At the ML-r2SCAN+rVV10 level, a-Si–As–Se–S (46 at.% Si, 6 at.% As, 5 at.% Se and 43 at.% S) (remark: a learned potential made the glass) shows a Young's modulus of 28.5 GPa. At the ML-r2SCAN+rVV10 with HSE06 band edges level, the Pm3̄m PrHg(110)/Fd3̄m La₂Hf₂O₇(110) interface (remark: this method failed a lab check; 4f levels left out) shows an electron barrier of 1.40 eV. According to ML-r2SCAN+rVV10 with HSE06 band edges, the P4₁2₁2 Ti₅Si₄(101)/R3̄m Bi₄Te₃(011̄5) interface (remark: this method failed a lab check) has an electron barrier of 0.03 eV. At the ML-r2SCAN level, the Zr₂Co/BeTe(001) interface shows an interface energy of 0.10 J/m². At the ML-r2SCAN+rVV10 with HSE06 band edges level, monolayer PtS₂/Ru(101̄0) (remark: this method failed a lab check) shows an electron barrier of 1.60 eV. At the ML-r2SCAN level, Tc₂CuCsO₈ (P3̄) shows a hole mass of 6.8 m_e. According to ML-HSE06, the (100) surface plane of SrLi₂GeSe₄ (I4̄2m) (from the bulk band edges) has an ionization energy of 6.58 eV. According to ML-r2SCAN+rVV10 with HSE06 band edges, the P4/mbm V₃B₂(201)/P4₂/nmc Zn₃P₂(101) interface (remark: this method failed a lab check) has an electron barrier of 0.59 eV. According to ML-r2SCAN, the (001) surface plane of ZnMn₅B₂ (I4/mcm) has a work function of 4.21 eV. At the ML-r2SCAN+rVV10 level, amorphous Si50K36Ca8B6 oxide (remark: a learned potential made the glass) shows a density of 2.35 g/cm³. At the ML-r2SCAN+rVV10 with HSE06 band edges level, a Zn_Ag center in kesterite SnZnAg₂Te₄ (remark: further charges may be stable) shows a transition level above valence band (+1/0) of 0.87 eV. At the ML-r2SCAN level, Ga₂GeTe (I4̄2d) (300 K) shows an isotopically pure lattice thermal conductivity of 10.8 W/(m K). According to ML-r2SCAN, the Ag₃Sn/ZnO(0001̄) interface has an interface energy of 0.88 J/m². According to ML-HSE06 + spin-orbit coupling, an Al₀.₆₈₇₅Ga₀.₃₁₂₅P₀.₆₂₅Sb₀.₃₇₅/Si heterostructure, (110) orientation, at the in-plane lattice constant of Ge (remark: this method failed a lab check) has a hole barrier from the first layer into the second of 0.10 eV. At the ML-r2SCAN+U level, the (110) surface plane of CoCsF₃ (C2/m) (from the bulk band edges) shows an ionization energy of 5.24 eV. At the ML-HSE06 level, Mg2CdTeS2 (Pnna) shows an estimated band gap of 2.87 eV. According to ML-r2SCAN+rVV10, Fm-3m CaF2(111) on P21/c Ba2TiO4(10-1) (remark: this method failed a lab check) has a work of separation of 0.85 J/m². According to ML-r2SCAN, Cs3TlCdSb2F16 (Cm) has a hole mass of 9.2 m_e. According to ML-r2SCAN, Cr and Gd on each other's sites in Gd3Cr5O12 (Ia-3d) (charge: 0) has an energy to exchange two nearby atoms of 3.71 eV. At the ML-r2SCAN+D3 level, a-Ge–As–Se–S (12 at.% Ge, 18 at.% As, 14 at.% Se and 56 at.% S) (remark: a learned potential made the glass) shows an estimated gap without tail states of 2.18 eV. At the ML-HSE06 level, Ge₂AsTe₂ (R3m) shows an estimated band gap of 0.00 eV. At the ML-r2SCAN level, Rh₂RuBi₈Ga₄ (Pmmm) shows a plasma frequency of 3.09 eV. At the ML-r2SCAN level, Pd2CoNi (Pm-3m) shows a shear modulus of 69 GPa. At the ML-r2SCAN level, RuScRb₇F₁₅ (R3̄) (remark: without LO-TO splitting) shows a highest zone-center phonon frequency of 588 cm-1. At the ML-HSE06 + spin-orbit coupling level, a GaAs₀.₁₂₅Sb₀.₈₇₅/Cd₀.₅₆₂₅Mg₀.₄₃₇₅S heterostructure, (001) orientation, at the in-plane lattice constant of InP (remark: this method failed a lab check) shows an electron barrier from the first layer into the second of -0.29 eV. At the ML-r2SCAN+rVV10 level, a F4̄3m CdS(110)/P3̄m1 Ta₂C(011̄1) stack (remark: this method failed a lab check) shows a work of separation of 1.87 J/m². At the ML-r2SCAN level, NaSeO₃F (P2/m) shows a static dielectric constant of 4.65. According to ML-r2SCAN with HSE06 band edges, the Nb₅Si₃/β-Ga₂O₃(001) interface (remark: this method failed a lab check) has an electron barrier of 0.27 eV. According to ML-r2SCAN+rVV10, Ag₆Rb₄K₃Cs₂P₅ (P4/nmm) has a mean electron effective mass of 0.43 m_e. At the ML-r2SCAN level, ZrAgIO₆ (P312) shows an estimated band gap of 0.87 eV. According to ML-r2SCAN, the (110) surface plane of In₁₅PdAs₁₆ (I4̄2m) has a surface energy of 0.59 J/m2. According to ML-r2SCAN with HSE06 band edges, the LaZn/α-Ga₂O₃(0001) interface (remark: this method failed a lab check) has an electron barrier of 0.00 eV.